Predictions of a model fitted to DFT (not calculations)

CrAlIO6 (P-31c) | ML-DFT-r2SCAN | effective mass of electrons in the (001) plane 2.32 m_0
Gd2O2(TiN2) (P-3m1) | ML-DFT-r2SCAN | effective mass of electrons in the (001) plane 0.55 m_0
Rb2MnI2Br2 (I4/mmm) | ML-r²SCAN+rVV10 | effective mass of electrons in the (001) plane 0.73 m_0
Na5ICl4 (I4/m) | ML-r²SCAN+rVV10 | effective mass of electrons in the (001) plane 0.39 m_0
CsRbGe2As2 (P3m1) | ML-r²SCAN+rVV10 | effective mass of electrons in the (001) plane 0.192 m_0
Gd2S2(CN2) (P-3m1) | ML-DFT-r2SCAN | effective mass of electrons in the (001) plane 6.0 m_0
SrHfWO6 (P-31c) | ML-DFT-r2SCAN | effective mass of electrons in the (001) plane 2.38 m_0
Rb3BeBr5 (I4/mcm) | ML-DFT-r2SCAN | effective mass of electrons in the (001) plane 0.35 m_0
CsPrSe2 (R-3m) | ML-r²SCAN+rVV10 | effective mass of electrons in the (001) plane 0.46 m_0
Ac2ZnHfO6 (R-3) | ML-DFT-r2SCAN | effective mass of electrons in the (001) plane 0.80 m_0
NiB2TeO6 (R-3) | ML-DFT-r2SCAN | effective mass of electrons in the (001) plane 2.34 m_0
CaTlNpO6 (P-31c) | ML-DFT-r2SCAN | effective mass of electrons in the (001) plane 19.9 m_0
WMo2S6 (P-6m2) | ML-r²SCAN+rVV10 | effective mass of electrons in the (001) plane 0.57 m_0
Mo2Fe3W(PO4)6 (R3) | ML-r²SCAN+U | effective mass of electrons in the (001) plane 27.0 m_0
In2Zr2O5S2 (I4/mmm) | ML-DFT-r2SCAN | effective mass of electrons in the (001) plane 0.32 m_0
MgS4 (P41212) | ML-DFT-r2SCAN | effective mass of electrons in the (001) plane 1.97 m_0
CsCdCrF6 (P-31c) | ML-r²SCAN+U | effective mass of electrons in the (001) plane 0.95 m_0
In2HfTe4 (P-3m1) | ML-r²SCAN+rVV10 | effective mass of electrons in the (001) plane 0.43 m_0
KBa2CrTa2O9 (P-3m1) | ML-DFT-r2SCAN | effective mass of electrons in the (001) plane 0.64 m_0
Mg10N5BrF4 (R-3m) | ML-r²SCAN+rVV10 | effective mass of electrons in the (001) plane 0.34 m_0
BiOCl (P4/nmm) | ML-r²SCAN+rVV10 | effective mass of electrons in the (001) plane 0.270 m_0
Cs2NaIrCl6 (P-3m1) | ML-r²SCAN+rVV10 | effective mass of electrons in the (001) plane 1.42 m_0
Ca2RhTaO6 (I4/m) | ML-DFT-r2SCAN | effective mass of electrons in the (001) plane 0.65 m_0
CoTiMoO6 (P-31c) | ML-r²SCAN+U | effective mass of electrons in the (001) plane 2.24 m_0